Estimated by a model fitted to DFT

Task: estimate the ML-r2SCAN+rVV10 result for antifluorite Ir2P (111) deposited on rhombohedral GeTe (11-20) (remark: this method failed a lab check: work of separation).
Answer: work of separation 1.99 J/m²

Q: What does ML-r2SCAN+rVV10 give for rhombohedral Pd20Te7 (01-12) deposited on hexagonal Pt2Si3 (10-10)?
A: The work of separation is 2.54 J/m².

Q: What does ML-r2SCAN+rVV10 give for bcc Ta (111) deposited on tetragonal TaP (001)?
A: The work of separation is 4.98 J/m².

Q: What does ML-r2SCAN+rVV10 give for cubic MgAg (100) deposited on tetragonal TeO2 (101) (remark: this method failed a lab check: work of separation)?
A: The work of separation is 2.6 J/m².